At the ML-HSE06 level, tetragonal VCs4Se4 (I4_1/acd) shows a predicted Eg of 1.70 eV.
According to ML-r²SCAN+rVV10 with HSE06 band edges, the Mo(100)/MgSe(100) contact (remark: this method failed a lab check) has a Schottky barrier height for electrons of 0.03 eV.
At the ML-r²SCAN with HSE06 band edges level, a substitutional C impurity at the O site in triclinic UZr2YSmLaO11 (P1) (in the growth that favours it most) (remark: further charges may be stable) shows a formation energy (EF = Eg/2) of 4.22 eV.
According to ML-r²SCAN+rVV10, cubic HgTe2 (Im-3m) has a predicted Eg of 0.00 eV.
At the ML-r2SCAN level, ZrWMoO8 (R3) shows a mean linear CTE at room temperature of 8.5 ppm/°C.
At the ML-DD-RSH-CAM with spin-orbit coupling level, triclinic V6OsBiSr4O22 (P1) shows a predicted Eg of 2.90 eV.
According to ML-r2SCAN, the (001) surface of Cs2BaRe3Au3O16 (P21) (from the bulk band edges) has an ionization energy of 5.40 eV.
At the ML-r²SCAN+rVV10 level, Fm-3m TiN(100) on F-43m InAs(110), fit 2 (remark: this method failed a lab check) shows a W_sep of 0.76 J m⁻².
According to ML-r2SCAN, a neutral Rh-site vacancy in rhombohedral Pt5RhNi4 (R32) (Rh-rich) has a formation enthalpy of 1.03 eV.
According to ML-r2SCAN, orthorhombic Mo2Cu4KS8 (Ama2) has an electron effective mass of 6.2 m₀.
According to ML-HSE06, ZnCO3 (P6322) has a predicted Eg of 5.60 eV.
At the ML-r²SCAN+rVV10 level, the CuPd(110)/TaSi2(0001) (C40 structure) interface (remark: this method failed a lab check) shows a W_sep of 4.17 J m⁻².
At the ML-r2SCAN level, NiAl/Cd2SeTe(110) shows an interfacial energy per unit area (γ_int) of 1.29 J m⁻².
According to ML-r2SCAN, dilute-limit Cu incorporation in tetragonal Sn (I4_1/amd) has a solution energy relative to the elemental solute of 0.75 eV.
According to an ML model of the study of a defect (r²SCAN+rVV10, against HSE06's band edges), a Mg interstitial defect in trigonal Bi4SiSe7 (P-3m1) (remark: further charges may be stable) has an E_form (mid-gap Fermi level, growth conditions favoring the defect) of -0.24 eV.
At the ML-r2SCAN level, amorphous Si90Fe10 oxynitride with 33% N (remark: a learned potential made the glass) shows a DC dielectric constant of 5.87.
According to ML-r²SCAN+rVV10, monoclinic Zr6Ca3BaSe13S5 (Pm) has a valence-band hole effective mass of 0.67 m₀.
At the ML-r²SCAN+rVV10 level, trigonal TlCa12Se10S3 (P31m) shows a predicted Eg of 0.19 eV.
At the ML-r2SCAN level, WSn on an a-Al2O3 substrate (remark: a learned potential made the glass; this method failed a lab check) shows a metal gate effective work function of 4.47 eV.
At the ML-r2SCAN level, trigonal Al2TaV3N2 (P3m1) shows a bulk modulus of 190 GPa.
According to ML-r²SCAN+rVV10, the Tl(0001)/WO3(001) (monoclinic tungsten trioxide structure) interface (remark: this method failed a lab check) has a W_sep of 0.70 J m⁻².
According to ML-r²SCAN on a learned potential's paths, migration of the Zn interstitial in orthorhombic Zn4PdTm (Cmcm) (path: the easiest) has a migration energy barrier of 0.13 eV.
According to ML-r²SCAN+rVV10, Pm-3m YPd3(100) on I4/mcm CuAl2(101) (remark: this method failed a lab check) has a W_sep of 3.99 J m⁻².
According to ML-r2SCAN, monoclinic TaSb3O8 (Pc) has an electron effective mass of 0.91 m₀.